At the ML-DFT (r2SCAN) level, the (010) Al₂Zn surface [Cmmm] shows an E_vac − E_F of 4.3 eV.
According to ML-DFT (r2SCAN), PrS₆SbSr₂ [R3̄] (remark: without LO-TO splitting) has a highest phonon wavenumber at q = 0 (without LO–TO splitting) of 345 1/cm.
According to ML-HSE06 on a learned potential's paths, interstitial Si (Siᵢ) diffusion in O₁₂Si₅Ti [C2] (ion charge: 2, path: the easiest) has a barrier height for migration of 1.6 eV.
According to ML-r2SCAN+rVV10, amorphous Al45Mg37Si18 oxide (remark: a learned potential made the glass) has a material density of 2.9 g cm⁻³.